Machine-learning estimates, not calculations

{"formula": "monoclinic ZrTe3(001)/cubic ScSb(100) junction", "xc": "surrogate r2SCAN+rVV10", "ideal work of separation [J/m2]": 0.4}
{"formula": "cubic YP(100)/orthorhombic SrSnO3(001) junction", "xc": "surrogate r2SCAN+rVV10", "remark": "this method failed a lab check: work of separation", "ideal work of separation [J/m2]": 1.33}
{"formula": "tetragonal Cu2ZnGeSe4(101)/tetragonal ZnGeAs2(101) junction", "xc": "surrogate r2SCAN+rVV10", "ideal work of separation [J/m2]": 0.9}
{"formula": "cubic RuSe2(100)/tetragonal AgIn5Se8(001) junction", "xc": "surrogate r2SCAN+rVV10", "ideal work of separation [J/m2]": 0.76}
{"formula": "A15 W(111)/cubic V3Sn(111) junction", "xc": "surrogate r2SCAN+rVV10", "ideal work of separation [J/m2]": 6.25}
{"formula": "tetragonal Ti2N(110)/rhombohedral KYS2(0001) junction", "xc": "surrogate r2SCAN+rVV10", "remark": "this method failed a lab check: work of separation", "ideal work of separation [J/m2]": 1.05}
{"formula": "Ce(111)–Ta-terminated tungsten carbide-type TaN(10−11) interface", "xc": "surrogate r2SCAN+rVV10", "remark": "this method has passed no lab check, and failed one on pairs that react", "ideal work of separation [J/m2]": 3.35}
{"formula": "rock-salt NbN(100)/cubic LaMg2(100) junction", "xc": "surrogate r2SCAN+rVV10", "ideal work of separation [J/m2]": 2.04}
{"formula": "orthorhombic ZrTe5(010)/cubic AlAs(111)A junction", "xc": "surrogate r2SCAN+rVV10", "remark": "this method failed a lab check: work of separation", "ideal work of separation [J/m2]": 0.42}
{"formula": "palmierite-type Ba3V2O8(0001)/hexagonal Si3N4(10-10) junction", "xc": "surrogate r2SCAN+rVV10", "ideal work of separation [J/m2]": 1.83}
{"formula": "Pa-3 CuS2(100) on P-6m2 WC(10-11)", "xc": "surrogate r2SCAN+rVV10", "ideal work of separation [J/m2]": 2.73}
{"formula": "orthorhombic WP2(010)/tetragonal PdHg(101) junction", "xc": "surrogate r2SCAN+rVV10", "ideal work of separation [J/m2]": 1.92}
{"formula": "Co(0001)–tetragonal zirconia-type HfO2(101) interface", "xc": "surrogate r2SCAN+rVV10", "remark": "this method failed a lab check: a work of adhesion's change between two substrates", "ideal work of separation [J/m2]": 1.41}
{"formula": "tetragonal WSi2(001)/wurtzite-stannite Cu2CdSiS4(110) junction", "xc": "surrogate r2SCAN+rVV10", "remark": "this method failed a lab check: work of separation", "ideal work of separation [J/m2]": 1.16}
{"formula": "cubic Mg2Si(110)/ferroelectric orthorhombic HfO2(110) junction", "xc": "surrogate r2SCAN+rVV10", "ideal work of separation [J/m2]": 1.45}
{"formula": "orthorhombic SnS(100)/rhombohedral YOF(0001) junction", "xc": "surrogate r2SCAN+rVV10", "ideal work of separation [J/m2]": 0.33}